formula & symmetry & theory & predicted Eg [eV] \\
\hline
Ga7CuSi8O28 & P1, #1 & ML-DFT-HSE06 & 2.32 \\
NiCo4 & Immm, #71 & ML-DFT-HSE06 & 0.00 \\
Sn4Al7Mg4Na15O30 & C2, #5 & ML-G0W0 with spin-orbit coupling & 6.34 \\
MnReF6 & R-3 & ML-DFT-HSE06 & 3.81 \\
Pd3Sr2O8 & C2/m, #12 & ML-DD-r2SCANH with spin-orbit coupling & 2.73 \\
Ca2ZrS4 & Cmmm & ML-DFT-HSE06 & 2.43 \\
VCrSe3 & R-3, #148 & ML-DFT-HSE06 & 0.63 \\
Ru3S5F2 & Cmcm, #63 & ML-DFT-HSE06 & 1.08 \\
Au3Bi4Sr10 & I4/mmm, #139 & ML-DFT-HSE06 & 0.00 \\
Hf2La2O7 & C2/m, #12 & ML-DD-RSH-CAM with spin-orbit coupling & 7.26 \\
Ti3Pb4O10 & Pbca, #61 & ML-DFT-HSE06 & 3.16 \\
LiH & Fm-3m & ML-DFT-HSE06 & 3.89 \\
PuUNi2O8 & Cmmm, #65 & ML-DFT-HSE06 & 1.99 \\
LiInMgF6 & P42nm & ML-DFT-HSE06 & 7.59 \\
BeSrAsH & P3m1, #156 & ML-DFT-HSE06 & 2.25 \\
MgK6F8 & Fm-3m, #225 & ML-DFT-HSE06 & 8.05 \\
Bi4Sb2S9 & C2/c, #15 & ML-DFT-HSE06 & 1.85 \\
NbSn8SbO20 & I-4, #82 & ML-DFT-HSE06 & 1.66 \\
Bi4PbSe7 & Cm, #8 & ML-DFT-HSE06 & 0.93 \\
Mn4YLu & F-43m, #216 & ML-DFT-HSE06 & 0.00 \\
CdLi2SiO4 & Pnma, #62 & ML-DFT-HSE06 & 4.59 \\
Pb2Ca3O7 & I4/mmm, #139 & ML-GW (G0W0@r2SCAN) & 2.30 \\
BeZnSi2As4 & I-4 & ML-DFT-HSE06 & 1.72 \\
BSb2F8 & C2/c & ML-DFT-HSE06 & 5.21 \\